Properties predicted by machine learning for possibly hypothetical materials (not calculations)

We ran ML-SCAN on Zn2CdTe2S (Cmc21) and found that its energy of formation is -0.65 eV/atom.
When the Al0.4375Ga0.5625P0.6875Sb0.3125/GaP heterojunction, coherently strained to (001)-oriented GaP is calculated with ML-HSE06 with spin–orbit coupling (remark: this method failed a lab check), the hole barrier from the first layer into the second is 0.79 eV.
We ran ML-r2SCAN+rVV10 with HSE06 band edges on the cubic KBr (100)/t-HfO2 (001) interface and found that its valence offset (film less substrate) is 1.51 eV.
When the Si (110)–ZrB2 interface, with B segregation is calculated with ML-r2SCAN with HSE06 band edges (remark: this method failed a lab check), the electron barrier is 0.54 eV.
We ran ML-DFT-HSE06 on the (10-10) surface of Al2CS (P3) (from the bulk band edges) and found that its ionization energy is 5.96 eV.
We ran ML-r2SCAN+rVV10 with HSE06 band edges on the 1L-phosphorene/AuAl2 (111) interface (remark: this method failed a lab check) and found that its electron barrier is 0.42 eV.
When Au3IrNi6Co7Zn12 (R-3m, no. 166) is calculated with ML-DFT-r2SCAN, the shear modulus is 54 GPa.
When vanadium vacancy (Vac(V)) diffusion in Sn4V5As5 (I4/m, no. 87) (path: the easiest) is calculated with ML-r2SCAN on a learned potential's paths, the migration barrier is 2.15 eV.
When TiIBr (R3m, no. 160) is calculated with ML-HSE06+D3, the estimated band gap is 2.19 eV.
When Al3W in contact with a-HfO2 is calculated with ML-DFT-r2SCAN (remark: a learned potential made the glass; this method failed a lab check), the effective work function is 3.53 eV.
We ran ML-r2SCAN+rVV10 on the (1-11) surface of In24NbSb7S48 (P1) and found that its surface energy is 0.41 J/m2.
When V4AsSe7 (Pmma, no. 51) is calculated with ML-r2SCAN+rVV10, the energy of formation is -0.78 eV/atom.